We used a machine-learned model to estimate what the named method would give for every value below; these are not calculations or measurements. Some random noise has been added.

For a system consisting of a dopant-vacancy complex of composition B3BiV in Ge (remark: all defects neutral), the ML-predicted HSE06 hybrid DFT total binding energy is about 2.4 eV.
We consider a vacant site bordered by one Al in substitutional positions in Si-I with the hafnium interstitial attached, for which the ML-predicted HSE06 hybrid DFT trap binding energy (last interstitial only, all species neutral, positive if trapped) is 2.6 eV.
For an interstitial ruthenium atom sitting between the TiAl film and the Si(111) surface (remark: an idealized interface), ML-predicted r2SCAN meta-GGA gives the segregation energy (best interface site versus semiconductor bulk, negative values favour pile-up) as about -1.82 eV.
The interface segregation energy (lowest-energy interface site minus semiconductor bulk site) obtained with ML-predicted r2SCAN meta-GGA for TiGe2 on Si(111) with an extra cobalt atom between lattice sites at the interface (remark: an idealized interface) is -2.08 eV.
System: the copper interstitial at the interface of Si(110) with an overlayer of Ga (α-gallium) (remark: an idealized interface); functional: ML-predicted r2SCAN meta-GGA; segregation energy (minimum dopant energy over interface sites minus its energy within the semiconductor): -1.5 eV.
ML-predicted HSE06 hybrid DFT puts the trap binding energy (last interstitial only, all species neutral, positive if trapped) for the complex formed when manganese at an interstitial site joins the Be4V complex in α-Ge at 2.3 eV.
For the binding energy of the complex (neutral defects, positive means attraction) of a silicon-on-germanium substitution complexed with titanium at an interstitial site in α-quartz GeO2 (P3_121), ML-predicted HSE06 hybrid DFT yields -0.78 eV.
Modelling Sb(0001) deposited over 1.1e15 atoms/cm² of sulfur on ZnO(10-10) (remark: not checked against measurements) with ML-predicted r2SCAN meta-GGA, one finds that the relaxed film-substrate work of separation is 0.28 J m-2.
For an interstitial manganese atom at an interface site in the YPb2/Si(111) stack (remark: an idealized interface), we find the ML-predicted r2SCAN meta-GGA segregation energy (best interface site versus semiconductor bulk, negative values favour pile-up) to be -1.0 eV.
Note that the ML-predicted r2SCAN meta-GGA work of separation for the Pt(111)/WO3(001) junction incorporating 0.87 ML of sulfur (remark: not checked against measurements) is about 0.0 J m-2.
The best-site segregation energy (interface minus semiconductor interior) that ML-predicted r2SCAN meta-GGA assigns to indium substituting for Ge in the interfacial region of Ni2B/Ge(111) (remark: an idealized interface) is -0.64 eV.
For the binding energy of the complex for neutral pair from neutral constituents (isolated defects minus complex) of Fe on Si's site next to interstitial S in beta-Si3N4 (P63/m), ML-predicted HSE06 hybrid DFT yields about 2.7 eV.
Checked the ML-predicted HSE06 hybrid DFT binding energy (positive if they attract) (between neutral defects) for a defect pair of the Zn vacancy and Ti replacing Ga (V_Zn–Ti_Ga) in monoclinic indium gallium zinc oxide (P2/m, compositionally ordered alloy) and got 2.7 eV.
Note that the ML-predicted r2SCAN meta-GGA segregation energy (minimum dopant energy over interface sites minus its energy within the semiconductor) for the arsenic-on-Si substitution at the boundary between Si(001) and a film of a-AlO1.29N0.14 (remark: an idealized interface; a learned potential made the glass) is -0.8 eV.
